Estimates only: a machine-learned model predicted what each named method would give, and no value below is a calculation or measurement. Some random noise has been added.

Q: What is the ML-predicted HSE06 binding energy (separated minus paired, all defects neutral) for an added Cl atom on top of the layer and Na at a site normally held by Mo on neighbouring sites in single-layer MoSe<sub>2</sub>? A: 0.8 eV.
The ML-predicted HSE06 prediction for the binding energy for neutral pair from neutral constituents (> 0 is attractive) of an yttrium monovacancy paired with a platinum-on-yttrium substitution in C-type yttria is 0.82 eV.
When the calcium-tantalum pair (Ca_Zr–Taᵢ) in monoclinic ZrO₂ is treated with ML-predicted HSE06, the complex binding energy (neutral pair from neutral constituents, positive = bound) is about 6.4 eV.
Note on the 1NN complex of an added H atom on top of the layer with Pd substituting for Te in single-layer MoTe<sub>2</sub>: pair binding strength (energy by which the neutral pair lies below its separate neutral constituents) with ML-predicted HSE06 is about 1.49 eV.
ML-predicted HSE06 complex binding energy (positive = bound) for neutral defects for a complex of zinc incorporated on the silicon sublattice and an interstitial gold atom in zircon-type HfSiO$_4$: 3.85 eV.
ML-predicted HSE06 predicts the binding energy (neutral defects, energy released on pairing) for a N-on-F substitution next to an Y-on-Ca substitution in fluorite CaF2 to be 4.9 eV.
The value we adopt for the ML-predicted HSE06 association energy (neutral pair from neutral constituents, > 0 is attractive) of Sc on Zn's site next to interstitial Al in zinc-blende ZnS (F-43m) is 0.7 eV.
Based on ML-predicted HSE06, the association energy (energy released on pairing, with all species neutral) for a complex of Bi at a site normally held by S and a single Na adatom at nearest-neighbour separation in single-layer MoS<sub>2</sub> is estimated at 1.4 eV.
Next is the Br(Se)-Li(i) complex in ZnSe, where ML-predicted HSE06 puts the binding energy (positive if they attract) (between neutral defects) at about 0.5 eV.
Entry for a substitutional bismuth impurity at the gallium site neighboring a substitutional hydrogen impurity at the phosphorus site (BiGa–HP) in GaP (gallium phosphide): ML-predicted HSE06 binding energy (positive if they attract) (between neutral defects) = 3.58 eV.
Modelling a complex of the fluorine interstitial and the hydrogen interstitial (F_i–H_i) in rock-salt magnesia with ML-predicted HSE06, one finds that the complex binding energy for neutral pair from neutral constituents (positive if bound) is 5.3 eV.
Within ML-predicted HSE06, the neutral-state binding energy for the first-neighbour pair formed by C at a site normally held by Mo and Sr occupying one Mo site in single-layer MoS<sub>2</sub> comes to 1.7 eV.
The ML-predicted HSE06 data give the binding energy (positive if they attract) (between neutral defects) for a complex of a vacant Si site and Ni in an interstitial position in ZrSiO4 (I4_1/amd) as 10.0 eV.
The table lists the ML-predicted HSE06 complex binding energy (neutral defects, positive = bound) for interstitial Mn next to interstitial Ni in 2H-WS2 (P63/mmc) as 1.39 eV.
The predicted pair binding energy for neutral pair from neutral constituents (positive = bound) for a complex of a W interstitial defect and Ga substituting for Zn (W_i–Ga_Zn) in Te1 Zn1 (No. 216), using ML-predicted HSE06, is 0.5 eV.
